- MgEr contact to AlGaSb2 (110): ML-r2SCAN specific interfacial energy -0.9 J/m2
- ErH2 contact to AlGaN2 (0001): ML-r2SCAN specific interfacial energy 0.7 J/m2
- RuGa on InAs(110): ML-r2SCAN specific interfacial energy 0.8 J/m2
- Ni2B contact to GaN (000-1): ML-r2SCAN specific interfacial energy 2.1 J/m2
- Sc on BeTe(001): ML-r2SCAN specific interfacial energy -1.1 J/m2
- TiH2 contact to InAs (110): ML-r2SCAN specific interfacial energy 1.0 J/m2
- YIr contact to GaN (0001): ML-r2SCAN specific interfacial energy 0.9 J/m2
- TiSi contact to GaSb (001): ML-r2SCAN specific interfacial energy 1.1 J/m2
- MoPt2Si3 contact to CdSe (10-10): ML-r2SCAN specific interfacial energy 1.0 J/m2
- NiSi2 contact to AlGaSb2 (110): ML-r2SCAN specific interfacial energy 0.8 J/m2
- ZrNi2Ga contact to GaN (000-1): ML-r2SCAN specific interfacial energy 0.6 J/m2
- Hf5Ge3 contact to diamond (110): ML-r2SCAN specific interfacial energy 3.5 J/m2